| compound | symmetry | method | reflectivity for light of wavelength 550 nm [%] |
|---|---|---|---|
| NiNbO3 | C2 | ML-r²SCAN | 19.8 |
| HfCrPd | Cmcm | ML-r²SCAN | 52.5 |